Output of a DFT surrogate for possibly hypothetical materials:

When a cubic Ta(110) contact on monoclinic LaTaO4(100) is calculated with ML-r2SCAN+rVV10 with HSE06 band edges (remark: this method failed a lab check), the electron barrier is 0.30 eV.

When amorphous La42Si41Mg14Ta3 oxide is calculated with ML-DFT (r2SCAN) (remark: a learned potential made the glass), the formation energy is -3.32 eV/atom.

When the (01-18) facet of Ag3 Pd1 (R-3m, no. 166) is calculated with ML-DFT (r2SCAN), the surface energy is 1.09 J/m².

We ran ML-r2SCAN+rVV10 with HSE06 band edges on V_{La} in Ag3 La1 P2 S8 (C2/c, no. 15) (remark: further charges may be stable) and found that its transition level above valence band (0/-1) is 0.65 eV.

When the (10-11) facet of Cs1 S2 Sc1 (P-3m1, no. 164) (from the bulk band edges) is calculated with ML-hybrid DFT (HSE06), the ionization potential is 4.42 eV.

When the AlGaP (Al content 68.75%)–Si heterointerface grown on GaAs(001) is calculated with ML-HSE06 + spin-orbit coupling (remark: this method failed a lab check), the hole barrier from the first layer into the second is -0.55 eV.

We ran ML-DFT (r2SCAN) on N4 Sc1 Y1 Zr2 (Imma, no. 74) and found that its formation energy is -2.01 eV per atom.

We ran ML-hybrid DFT (HSE06) on S_{Be} in Ag2 Be1 Pb1 S4 (I-4, no. 82) (remark: further charges may be stable) and found that its transition level above valence band (+1/0) is 0.60 eV.

When N on P's site in Be2Ge2AsP3 (C2) is calculated with ML-hybrid DFT (HSE06) (remark: further charges may be stable), the transition level above valence band (0/-1) is 1.53 eV.

We ran ML-DFT (r2SCAN) on the (113) facet of In5 Rh6 Zr1 (Cmmm, no. 65) and found that its surface energy is 1.39 J/m².

When As1 Au2 Ba6 (Pnnm, no. 58) is calculated with ML-DFT (r2SCAN), the shear modulus is 6.7 GPa.

When Ga2 Ir7 (P-3m1, no. 164) is calculated with ML-r2SCAN+rVV10, the estimated band gap is 0.00 eV.

When amorphous Ge19Te55Se26 is calculated with ML-r2SCAN+rVV10 (remark: a learned potential made the glass), the formation energy is -0.01 eV/atom.

When Ba2 Cu4 La1 O8 (Cmmm, no. 65) is calculated with ML-DFT (r2SCAN), the estimated band gap is 0.00 eV.

We ran ML-r2SCAN with HSE06 band edges on V_{S} in Mg1 S6 Si2 Sr1 (I4/mcm, no. 140) (remark: further charges may be stable) and found that its transition level above valence band (+1/0) is 1.45 eV.

When a crystalline Pd3Zr/amorphous Al2O3 gate stack, with 7 O/nm² at the interface is calculated with ML-DFT (r2SCAN) (remark: a learned potential made the glass; this method failed a lab check), the effective work function is 5.17 eV.